Machine-learning estimates, not calculations

crystal, theory, remark, work of interfacial separation [J m-2]
CoSi₂(110)/RbPrSe₂(10-14) interface, ML-estimated r2SCAN+rVV10, this method failed a lab check: work of separation, 0.88
Pr(0001)/ZrIr₃(111) interface, ML-estimated r2SCAN+rVV10, -, 3.52